Estimates for ideal, clean interfaces

| formula | method | remark | W_sep [J/m2] |
|---|---|---|---|
| cubic FeSi (100) on a cubic ScNiBi (100) substrate | ML-estimated r2SCAN+rVV10 | - | 2.77 |
| cubic HoTl (100) on a hexagonal Re (10-11) substrate | ML-estimated r2SCAN+rVV10 | - | 3.83 |
| CsCl-type TbZn (100) on an anti-Ruddlesden-Popper Ca4P2O (001) substrate | ML-estimated r2SCAN+rVV10 | this method failed a lab check: work of separation | 1.39 |
| trigonal Ta2C (0001) on an α-B6O (01-12) substrate | ML-estimated r2SCAN+rVV10 | this method failed a lab check: work of separation | 4.24 |
| orthorhombic BaPd (010) on a cubic BaS (100) substrate | ML-estimated r2SCAN+rVV10 | this method failed a lab check: work of separation | 0.83 |
| tetragonal Mo5Si3 (100) on a tetragonal Nb4N5 (001) substrate | ML-estimated r2SCAN+rVV10 | - | 2.82 |
| bcc Na (100) on a hexagonal NiSb (10-11) substrate | ML-estimated r2SCAN+rVV10 | - | 1.26 |
| monoclinic ZrO2 (110) on a trigonal ZrS2 (0001) substrate | ML-estimated r2SCAN+rVV10 | - | 0.49 |